Surrogate-model predictions

α-quartz silica, complex formed by silicon-site strontium and oxygen-site carbon by estimated HSE06 hybrid DFT -> binding energy (isolated defects minus complex) for C$_\text{O}^{×}$ + Sr$_\text{Si}$′ → (C$_\text{O}$-Sr$_\text{Si}$)′ 2.9 eV
beta-Si3N4 in P63/m, Br on N's site next to La on Si's site by estimated HSE06 hybrid DFT -> binding energy (isolated defects minus complex) for Br$_\text{N}$′′ + La$_\text{Si}$′ → (Br$_\text{N}$-La$_\text{Si}$)′′′ -0.19 eV